These calculated values have been blurred a little, so none is exact.

Note on I-4 Ni3P(110) on Fm-3m YH2(110): work of separation with approximate r2SCAN+rVV10 is 2.0 J/m².
We report the approximate r2SCAN+rVV10 work of separation for monoclinic BiScO3(010) on cubic InP(110) as 0.79 J/m².
Here the work of separation for Fd-3m MgAl2O4(111) on Cm AlGa3N4(010) [wurtzite (11-20)] is given by approximate r2SCAN+rVV10 as about 2.2 J/m².
Going by approximate r2SCAN+rVV10, the work of separation for cubic LuPd(111) on tetragonal CoPt(101) should be about 3.04 J/m².
Property: work of separation; system: cubic NbO(100) on cubic LaPd3(100); approximate r2SCAN+rVV10 value: about 4.3 J/m².
The work of separation for tetragonal SnO2(100) on monoclinic HfSe3(001), according to approximate r2SCAN+rVV10, is about 0.22 J/m².
In approximate r2SCAN+rVV10, the work of separation associated with Pm-3m Mg3NF3(100) on P-4m2 InGaP2(100) [zincblende (110)] is 0.26 J/m².
For orthorhombic BaTiO3(100) on cubic SnF3(100), approximate r2SCAN+rVV10 gives the work of separation as 1.6 J/m².
The approximate r2SCAN+rVV10 functional places the work of separation for tetragonal NdSF(001) on rhombohedral RbNdSe2(10-11) at 0.47 J/m².
Here the work of separation for cubic PrMg2(111) on monoclinic MgV2O6(201) (remark: this method failed a lab check: work of separation) is given by approximate r2SCAN+rVV10 as about 3.4 J/m².
For Fm-3m Mg2Ge(110) on F-43m ScPdSb(110), the work of separation expected from approximate r2SCAN+rVV10 is about 2.07 J/m².
